Formula	Space group	Functional	Remark	Estimated minimum vertical gap between the valence and conduction bands [eV]
monoclinic Sr₃GeO₅	C2/m, no. 12	ML-DFT-r2SCAN	-	3.55
triclinic Ra₃Be₄ZnAs₂O₁₃	P1, no. 1	ML-DFT-HSE06	-	5.27
trigonal FrCsGe₄Bi₂Te₁₂	P3, no. 143	ML-DFT-HSE06	-	1.41
orthorhombic magnesium calcium tin oxide MgCaSnO₄	Imma, no. 74	ML-DFT-r2SCAN	-	3.27
BeAu2SiS4	P-42c	ML-DFT-HSE06	-	2.09
Nb3Tl2TeCl9	P3m1	ML-DFT-HSE06	-	1.49
orthorhombic Fe₁₆SeS₇Br₁₆	Cmc2₁, no. 36	ML-r²SCAN+rVV10	-	1.03
trigonal selenium(VI) oxide	P3̄c1, no. 165	ML-DFT-HSE06	-	2.95
monoclinic lithium scandium niobium oxide Li₄ScNbO₆	C2, no. 5	ML-DFT-r2SCAN	-	4.23
Mg5SnCl12	C2/m	ML-r²SCAN+rVV10	-	4.11
rhombohedral CaScO(AsO₄)	R3, no. 146	ML-DFT-r2SCAN	-	4.01
trigonal NaBi₂SbC₄O₈	P3m1, no. 156	ML-DFT-PBEsol	-	1.50
rhombohedral Cs₄B₆Bi₅Sb₆	R3, no. 146	ML-DFT-HSE06	-	1.04
Cs2TlIn3F12	R-3m	ML-DFT-HSE06	-	5.31
orthorhombic barium indium niobium nitride BaInNb₂N₅	Pna2₁, no. 33	ML-DFT-HSE06	-	2.96
orthorhombic magnesium zinc tin oxide MgZnSnO₄	Pnma, no. 62	ML-DFT-HSE06	-	3.56
triclinic C₁₂H₁₉NNiGe	P1̄, no. 2	ML-r²SCAN+rVV10	-	2.62
triclinic lanthanum molybdenum nitride La₃MoN₅	P1̄, no. 2	ML-DFT-r2SCAN	-	1.67
tetragonal AlHfSbO₆	P4₂nm, no. 102	ML-r²SCANh	-	4.51
monoclinic C₂H₇BaO₈P	P2₁/c, no. 14	ML-DFT-HSE06	-	6.76
B13H14BrNO4	C2	ML-DFT-HSE06	-	5.18
tetragonal Ti₂OF₅	I4/mmm, no. 139	ML-DFT-r2SCAN	-	0.61
cubic lead lutetium oxide Pb₂Lu₂O₇	Fd3̄m, no. 227	ML-DFT-HSE06	-	2.17
trigonal cesium lead lithium chloride CsPbLiCl₆	P312, no. 149	ML-DFT-HSE06	-	2.92
triclinic Cs₂RbBi₂Sb₃O₁₂	P1̄, no. 2	ML-r²SCAN+rVV10	-	3.10
rhombohedral HgAlPS	R3m, no. 160	ML-DFT-PBEsol	-	1.04
monoclinic MgSnGeO₅	C2/c, no. 15	ML-DFT-r2SCAN	-	3.07
orthorhombic barium tantalum oxide Ba₅Ta₂O₁₀	Ama2, no. 40	ML-HSEsol	-	4.48
tetragonal TlGdOPo	P4/nmm, no. 129	ML-r²SCAN+rVV10	-	0.78
monoclinic rhodium gold fluoride RhAu₂F₁₂	C2/c, no. 15	ML-DFT-r2SCAN	-	0.55
triclinic C₂₄H₂₄N₁₀O₂Cu	P1̄, no. 2	ML-r²SCAN+rVV10	-	1.83
rhombohedral PrSiS₃	R3̄, no. 148	ML-DFT-HSE06	4f levels left out	2.89